Surrogate-model predictions

At the ML-estimated r²SCAN+rVV10 level, I41/amd MoB(001) on P63mc ZnO(10-10) (remark: this method failed a lab check: work of separation) shows a work of separation of 1.68 J/m².